Learned estimates of DFT results (not simulated directly):

MgSe/AlP, coherently strained to (001)-oriented GaAs | ML-HSE06 + spin-orbit coupling (remark: this method failed a lab check) | hole barrier from the first layer into the second: -0.98 eV